Formula, Space group, System, Method, Remark, Result
NiCu₂Te₃, No. 11, (11-1) slab, ML-r2SCAN+rVV10, -, surface formation energy 0.33 J/m²
interface of InₓGa₁₋ₓP (x = 0.5) with ZnₓMg₁₋ₓSe (x = 0.5625) on a (001) Zn₀.₆₈₇₅Cd₀.₃₁₂₅S substrate, -, -, ML-HSE06 + spin-orbit coupling, this method failed a lab check, CBO (Zn₀.₅₆₂₅Mg₀.₄₃₇₅Se − In₀.₅Ga₀.₅P) 0.04 eV
Pd₅Ni₆Ga₅Ce₂, No. 1, (011) slab, ML-RPBE, -, DFT-RPBE CO adsorption energy -1.53 eV
Hg0.6875Mg0.3125Se/Zn0.125Cd0.875Te on Zn0.1875Cd0.8125Te(001), -, -, ML-HSE06 + spin-orbit coupling, this method failed a lab check, CBO (Zn₀.₁₂₅Cd₀.₈₇₅Te − Hg₀.₆₈₇₅Mg₀.₃₁₂₅Se) 1.13 eV
film of cubic ScAl₃(110) on orthorhombic Rb₂P₃(001), -, -, ML-r2SCAN+rVV10 with HSE06 band edges, this method failed a lab check, n-type Schottky barrier height 0.96 eV
TaCrGe, F-43m, -, ML-r²SCAN, -, formation energy per atom -0.03 eV/atom
Al₃Au₂La₃, No. 189, -, ML-r²SCAN, -, B_0 66 GPa
VLa₂O₅, No. 87, "(101) slab, from the bulk band edges", ML-HSE, -, VBM depth below vacuum 5.64 eV
monoclinic TiS₃(001)/rhombohedral CaPtF₆(01-12), -, -, ML-r2SCAN+rVV10, this method failed a lab check, work of separation 0.22 J/m²
interface of AlₓGa₁₋ₓN (x = 0.25) with InₓAl₁₋ₓN (x = 0.0625) on a (0001) GaN substrate, -, -, ML-HSE06 + spin-orbit coupling, this method failed a lab check, CBO (In₀.₀₆₂₅Al₀.₉₃₇₅N − Al₀.₂₅Ga₀.₇₅N) 0.70 eV
cubic Na₂Te(111) deposited on trigonal MgBr₂(0001), -, -, ML-r2SCAN+rVV10 with HSE06 band edges, -, VBO (Na₂Te − MgBr₂) 3.73 eV
SnP₂O₃I₈, No. 187, "(20-21) slab, from the bulk band edges", ML-HSE, -, VBM depth below vacuum 6.40 eV
cubic ThN(110)/tetragonal AlInP₂(100) [zincblende (110)], -, -, ML-r2SCAN+rVV10, this method failed a lab check, work of separation 2.05 J/m²
ordered CaTe₀.₂₅Se₀.₇₅, No. 215, point defect As_Te, ML-r2SCAN+rVV10 with HSE06 band edges, further charges may be stable, acceptor ionization energy (0/−1) 1.65 eV
glassy Sr-Ge-Nb-O (cation ratio Sr:Ge:Nb = 92:6:2), -, -, ML-r2SCAN+rVV10, a learned potential made the glass, energy of formation ΔE_f -2.88 eV/atom
interface of AlAs₁₋ₓSbₓ (x = 0.4375) with InP on a (001) AlSb substrate, -, -, ML-HSE06 + spin-orbit coupling, this method failed a lab check, CBO (InP − AlAs₀.₅₆₂₅Sb₀.₄₃₇₅) -0.54 eV
glassy (Ga₀.₇₉Y₀.₂₁)₂O₃, -, -, ML-HSE, a learned potential made the glass, predicted bandgap energy with band tails included 4.35 eV
Na(110) on MoC(10−11) (tungsten carbide structure), -, -, ML-r2SCAN+rVV10, this method failed a lab check, work of separation 1.22 J/m²
film of monoclinic Ni₃Sn₄(100) on tetragonal Ag₂BaGeS₄(100), -, -, ML-r2SCAN+rVV10 with HSE06 band edges, this method failed a lab check, n-type Schottky barrier height 1.04 eV
BaSHI, No. 186, -, ML-r2SCAN+rVV10, -, B_0 18.7 GPa
Pt₅Pd₂Co₂, No. 2, -, ML-r²SCAN, -, G-modulus 78 GPa
Co₄ThLa, No. 47, -, ML-r²SCAN, -, B_0 94 GPa
interface between TiAl and diamond(111), -, -, ML-r2SCAN with HSE06 band edges, this method failed a lab check, n-type Schottky barrier height 4.11 eV
Ag₃SrBa₂O₆, No. 123, -, ML-HSE, -, predicted VBM–CBM gap 0.00 eV